ML-r2SCAN predicts that rhombohedral AlTlAs₂ [R3m] has a r2SCAN band gap before spin-orbit correction of 0.35 eV.
ML-r2SCAN gives triclinic C₆H₈N₁₀In₁₀ [P-1] a r2SCAN band gap before spin-orbit correction of 1.34 eV.